Estimates, from a fitted model

# ML-estimated second-order elastic constant C11 [GPa]; ML-estimated Debye temperature [K]
Fe8La21Si12Sn7, 100 239
NaCs3Cr2O8, 52 234
TaInNi2, 200 241
La1.8Sr0.2CuO4, 250 421
DyTaV, 130 178
Cu0.9977Ag0.0023, 170 341
Ba8HfGe7O24, 120 353
GeMnPt2, 180 188
Ti0.9Mn0.1B1.97, 617 1107
MgP2 [P41212], 75 406
LiV, 76 334
F2O5Se2, 27 211
S2TlY, 90 228
Ni0.61Rh0.39, 320 449
K0.99Na0.01F, 64 330
Cl13Hg9O4Tb, 46 133
Ba3Er2F11I3Li2, 73 229
Al0.3Ga0.7 [Fm-3m], 90 282
Ti0.8V0.2, 140 294
Ir6SiZr2, 440 320
BeH2Se2, 32 217
O4TaTl, 250 330
Be5F, 290 1112
RbPd3Cl7, 29 155
CoMnSm, 110 229
Mg5Te4Se, 58 206
I6Rb2Se [Fm-3m], 19 109
CrF6, 17 226
As0.9P0.1, 110 250